Surrogate-model predictions

1. P63/mmc Ho(0001) on Fm-3m K2SnCl6(111): estimated r2SCAN+rVV10 (remark: this method failed a lab check: work of separation) work of separation 1.84 J/m²
2. R-3m CuGaO2(11-20) on Fm-3m Rb2PbCl6(110): estimated r2SCAN+rVV10 work of separation 0.66 J/m²
3. Sn(110)/Cu₃Al(100) interface: estimated r2SCAN+rVV10 work of separation 1.84 J/m²
4. K₃P(101̄0)/AgCoO₂(0001) interface: estimated r2SCAN+rVV10 work of separation 2.17 J/m²
5. P63/mmc VP(10-10) on I-42d CdSnAs2(100): estimated r2SCAN+rVV10 (remark: this method failed a lab check: work of separation) work of separation 1.15 J/m²
6. P63/mmc Tb(10-11) on I4/mmm TiH2(101): estimated r2SCAN+rVV10 work of separation 2.25 J/m²
7. Y₄C₅(110)/SrGa₄(101) interface: estimated r2SCAN+rVV10 work of separation 1.59 J/m²
8. P63/mmc Ti(10-11) on Pnma Ni3B(010): estimated r2SCAN+rVV10 work of separation 5.71 J/m²
9. Fe(100)/Ta₂O₅(100) interface: estimated r2SCAN+rVV10 (remark: this method failed a lab check: work of separation) work of separation 1.83 J/m²
10. Pm-3m SrTiO3(110) on R3c BiAlO3(11-20): estimated r2SCAN+rVV10 work of separation 3.11 J/m²
11. Cmcm TiSi2(021) on P2/c YTaO4(010): estimated r2SCAN+rVV10 (remark: this method failed a lab check: work of separation) work of separation 0.58 J/m²
12. AlInP₂(001) [zincblende (100)]/IrP₃(100) interface: estimated r2SCAN+rVV10 work of separation 1.35 J/m²
13. RuB₂(001)/LiBr(100) interface: estimated r2SCAN+rVV10 (remark: this method failed a lab check: work of separation) work of separation 0.97 J/m²
14. Pd₃B(001)/InPO₄(001) interface: estimated r2SCAN+rVV10 (remark: this method failed a lab check: work of separation) work of separation 1.91 J/m²
15. P63/mmc Cr2AlC(0001) on Pm-3m SmRh(111): estimated r2SCAN+rVV10 work of separation 3.81 J/m²
16. Cmcm YSi(001) on P21/c Pb2O3(100): estimated r2SCAN+rVV10 (remark: this method failed a lab check: work of separation) work of separation 1.88 J/m²